Machine-learning estimates, not calculations

Calculations on As substituting for Al and Si occupying one Al site side by side in α-Al2O3 with ML-estimated HSE06 yield a binding energy (Fermi level at the conduction band's bottom) of 0.41 eV.
With ML-predicted HSE06, we obtain for a complex of a Sc_Hf substitution and a beryllium interstitial in monoclinic HfO2 a binding energy for all-neutral constituents of 3.86 eV.
Calculations on a nearest-neighbor pair of a K_i interstitial and sodium on the gallium site in wurtzite GaN with ML-predicted HSE06 yield a binding energy with the Fermi level at the valence band's top of 0.48 eV.
With estimated HSE06, we obtain for the Ti_Ga-K_i pair in β-Ga2O3 (C2/m) a binding energy for all-neutral constituents of 0.07 eV.
Calculations on a complex of fluorine on the carbon site and substitutional tellurium on the silicon sublattice in 4H-SiC with surrogate HSE06 yield a neutral-state association energy of 2.81 eV.